Rough figures, taken from calculations and perturbed at random

{"compound": "m-HfO2", "system": "Sr atom occupying a Hf site beside C replacing an O atom", "method": "approximate HSE06", "remark": "C_O–Sr_Hf(+4) may not be converged; the host may rearrange around C_O(+6); C_O(+6) may not be converged; the host may rearrange around Sr_Hf(+2)", "binding energy at E_F = the host's own trapped hole's level [eV]": 0.64}
{"compound": "baddeleyite (ZrO2)", "system": "1NN complex of Y at a site normally held by Zr with a vacancy left by a missing O atom", "method": "approximate HSE06", "binding energy of the pair in charge state 0 [eV]": 0.58}